# ML estimates for materials that may not exist (not first-principles results)

ML-DFT-r2SCAN run on TbNbO4 (P3m1, no. 156) (remark: 4f moments left out) finished: net moment = 0.000 μB per atom
ML-DFT-r2SCAN run on Mg16Cr7WPt24 (Pm) finished: net moment = 0.001 μB per atom
ML-DFT-r2SCAN run on PV7O20 (P1) finished: net moment = 0.000 μB per atom
ML-DFT-r2SCAN run on K7Si2O7(BrO3) (R3, no. 146) finished: net moment = 0.000 μB per atom